Calculated results with some random noise added

| Compound | Space group | System | Theory | Remark | Result |
|---|---|---|---|---|---|
| HfO2 | Pca21 | Ta on Hf's site next to interstitial H | approximate HSE | some electrons of Ta_Hf–H_i(-5) may be the host's own | charge-state transition level (−3/−5) under the CBM 0.32 eV |
| rhombohedral lithium tantalate | - | Co hopping between interstitial positions, triply positive | approximate r²SCAN | At the highest saddle the closed shell isn't the lowest electronic state; If the spin changes on the way, to 2 unpaired electrons, the barrier in r2SCAN could be as low as 1.93 eV; If the spin changes on the way, to 2 unpaired electrons, the barrier in HSE06 could be as low as 1.76 eV; If the spin changes on the way, to 4 unpaired electrons, the barrier in r2SCAN in the smaller cell could be as low as 2.35 eV | 3D migration energy barrier Em 2.99 eV |
| bcc tungsten | - | migration of the Zn_W–Vac_W pair | approximate r²SCAN | - | 3D migration energy barrier Em 1.85 eV |
| 4H-SiC | P63mc | vanadium (V, which isn't a vacancy) on Si's site next to a vacancy of Si | approximate HSE | vanadium_Si–v_Si can rearrange into a lower defect; v_Si can rearrange into a lower defect | complex binding energy (energy cost of separating the pair) for (vanadium_Si-Vac_Si)′′′ from vanadium_Si′ + Vac_Si′′ -0.01 eV |
| 2H-tungsten diselenide | P6₃/mmc | complex formed by Re replacing W and a H interstitial defect | approximate HSE | the donor level of Re_W is probably too deep | complex binding energy (energy cost of separating the pair) for (Re_W-Hᵢ)•• from Re_W• + Hᵢ• -0.51 eV |
| AlN | P63mc | Br migration by the interstitial mechanism, wurtzite, charge -1 | approximate r²SCAN | r2SCAN's barrier changed by +0.30 eV from the smaller supercell to the larger, so it may not be converged in the cell's size | ΔEm for migration in the (0 0 1) plane 1.12 eV |
| alpha-alumina | - | complex formed by Y replacing Al and an Al vacancy defect | approximate HSE | Y_Al–v_Al can rearrange into a lower defect | charge-state transition level (0/−1) referenced to the VBM 1.33 eV |
| diamond (carbon) | - | complex formed by a substitutional O dopant and a substitutional S dopant | approximate HSE | O_C–S_C(0) has rearranged away from the named sites | complex binding energy (energy cost of separating the pair) for (O_C-S_C)× from O_C× + S_C× 5.76 eV |
| monoclinic zirconia | - | F replacing O | approximate HSE | - | charge-state transition level (+1/0) referenced to the VBM 5.55 eV |
| diamond-cubic Ge | Fd-3m | vacancy of Ge next to a vacancy of Ge | approximate HSE | - | charge-state transition level (−3/−4) referenced to the VBM 0.82 eV |
| bixbyite indium oxide | - | K hopping between interstitial positions, singly positive | approximate r²SCAN | - | 3D migration energy barrier Em 1.69 eV |
| HfZrO4 | Pc | Al on Hf's site next to Mg on Hf's site, an ordered alloy | approximate HSE | the host may rearrange around Al_Hf–Mg_Hf(-1) | charge-state transition level (−1/−3) referenced to the VBM 2.05 eV |
| hexagonal boron nitride | - | As hopping between interstitial positions, singly positive, unpaired electrons: 2 | approximate r²SCAN | - | ΔEm for migration in the (0 0 1) plane 0.06 eV |
| Si2N2O | Cmc21 | B on Si's site next to N on O's site | approximate HSE | - | complex binding energy (energy cost of separating the pair) for (B_Si-N_O)•• from B_Si• + N_O• 1.86 eV |
| cubic Y2O3 | Ia-3 | Al on Y's site | approximate HSE | - | charge-state transition level (+2/+1) referenced to the VBM 0.13 eV |
| β-gallium oxide | - | C hopping between interstitial positions, net charge +4 | approximate r²SCAN | - | migration energy (Em) parallel to [0 1 0] 1.48 eV |
| molybdenite (molybdenum disulfide) | P6₃/mmc | complex formed by Cl replacing S and a H interstitial defect | approximate HSE | - | complex binding energy (energy cost of separating the pair) for (Cl_S-Hᵢ)′ from Cl_S× + Hᵢ′ -0.07 eV |
| InGaZnO₄ (IGZO) | P2/m | complex formed by Al replacing Ga and a F interstitial defect, chemically ordered alloy | approximate HSE | Al_Ga–F_i can rearrange into a lower defect; F_i can rearrange into a lower defect | complex binding energy (energy cost of separating the pair) for (Al_Ga-Fᵢ)′ from Al_Ga× + Fᵢ′ -0.1 eV |
| zircon (ZrSiO₄) | - | complex formed by La replacing Zr and a H interstitial defect | approximate HSE | - | complex binding energy (energy cost of separating the pair) for neutral defects 5.97 eV |
| zinc-blende InP | F-43m | N on P's site next to P on In's site | approximate HSE | - | complex binding energy (energy cost of separating the pair) for (N_P-P_In)•• from N_P× + P_In•• 0.33 eV |
| anatase titanium dioxide | - | P hopping between interstitial positions, net charge +5 | approximate r²SCAN | - | 3D migration energy barrier Em 2.82 eV |
| Cu2O | Pn-3m | N on O's site next to N on O's site | approximate HSE | - | complex binding energy (energy cost of separating the pair) for (N_O-N_O)′′ from N_O′ + N_O′ -0.53 eV |
| LaAlO3 | R-3c | Ag migration by the interstitial mechanism, rhombohedral, charge +1 | approximate r²SCAN | - | 3D migration energy barrier Em 1.37 eV |
| diamond cubic Si | Fd-3m | N on Si's site next to interstitial H | approximate HSE | - | complex binding energy (energy cost of separating the pair) for neutral defects 2.44 eV |
| zinc blende Si₀.₅Ge₀.₅ | F4̄3m | complex formed by Ga replacing Si and Sb replacing Si, chemically ordered alloy | approximate HSE | - | complex binding energy (energy cost of separating the pair) for p-type limit, EF = Ev 0.09 eV |
| beta-Si3N4 | P63/m | Hf on Si's site next to Hf on Si's site | approximate HSE | - | charge-state transition level (0/−1) referenced to the VBM 3.63 eV |